A fitted model's guesses (not simulated directly)

- 1L PbI$_2$ contacted by Ti(0001): ML-r²SCAN+rVV10 with HSE06 band edges (remark: this method failed a lab check) electron barrier 1.24 eV
- 1L MoTe$_2$ contacted by VTe$_2$: ML-r²SCAN+rVV10 with HSE06 band edges (remark: this method failed a lab check) electron barrier 1.02 eV
- monolayer BiOI on PtTe: ML-r²SCAN+rVV10 with HSE06 band edges (remark: this method failed a lab check) electron barrier -0.03 eV
- 1L PdSe$_2$ contacted by NiAl(110): ML-r²SCAN+rVV10 with HSE06 band edges (remark: this method failed a lab check) electron barrier 1.02 eV
- 1L h-BN contacted by Ti$_3$C$_2$Cl$_2$: ML-r²SCAN+rVV10 with HSE06 band edges (remark: this method failed a lab check) electron barrier 3.57 eV
- 1L h-BN contacted by Re(0001): ML-r²SCAN+rVV10 with HSE06 band edges (remark: this method failed a lab check) electron barrier 2.15 eV
- 1L Bi$_2$Te$_3$ contacted by TiSe$_2$: ML-r²SCAN+rVV10 with HSE06 band edges (remark: this method failed a lab check) electron barrier 0.26 eV
- 1L SnSe contacted by RuAl(110): ML-r²SCAN+rVV10 with HSE06 band edges (remark: this method failed a lab check) electron barrier 0.69 eV
- 1L ZrS$_3$ contacted by TiC(100): ML-r²SCAN+rVV10 with HSE06 band edges (remark: this method failed a lab check) electron barrier 0.10 eV
- 1L α-In$_2$Se$_3$ (octahedral In down) contacted by VTe$_2$: ML-r²SCAN+rVV10 with HSE06 band edges (remark: this method failed a lab check) electron barrier -0.16 eV
- 1L PdS$_2$ contacted by Ni(100): ML-r²SCAN+rVV10 with HSE06 band edges (remark: this method failed a lab check) electron barrier 0.80 eV
- 1L ZrS$_3$ contacted by Ta(110): ML-r²SCAN+rVV10 with HSE06 band edges (remark: this method failed a lab check) electron barrier -0.01 eV
- 1L α-In$_2$Se$_3$ (tetrahedral In down) contacted by Zn(0001): ML-r²SCAN+rVV10 with HSE06 band edges (remark: this method failed a lab check) electron barrier 0.24 eV
- 1L MoSi$_2$N$_4$ contacted by Td-MoTe$_2$: ML-r²SCAN+rVV10 with HSE06 band edges (remark: this method failed a lab check) electron barrier 1.03 eV
- 1L MoSSe (Se side down) contacted by Sb(01$\bar{1}$2): ML-r²SCAN+rVV10 with HSE06 band edges (remark: this method failed a lab check) electron barrier 0.71 eV
- 1L antimonene contacted by HfTe$_2$: ML-r²SCAN+rVV10 with HSE06 band edges (remark: this method failed a lab check) electron barrier 1.39 eV